Note: every value here is a machine-learned estimate of the named method's result; none was calculated or measured. Some random noise has been added.

With ML-estimated DFT-HSE06, the binding energy (positive if they attract) (between neutral defects) for a bismuth–nitrogen defect pair (Bi_{Ga}–N_{i}) in beta-Ga2O3 (C2/m, #12) is 3.1 eV.
Property: pair binding energy (isolated defects minus complex) for neutral defects; system: Au(i)-H(i) in zincblende zinc sulphide; ML-estimated DFT-HSE06 value: about 2.1 eV.
Estimated complex binding energy (positive if bound) for neutral pair from neutral constituents for a defect pair of sulfur-site nitrogen and sulfur-site tellurium in cubic zinc sulfide (ML-estimated DFT-HSE06): 0.6 eV.
Here the E_bind (neutral pair from neutral constituents, isolated defects minus complex) for the Ge–Hf complex (Ge_Cd–Hf_Cd) in cadmium(II) telluride is given by ML-estimated DFT-HSE06 as about 0.4 eV.
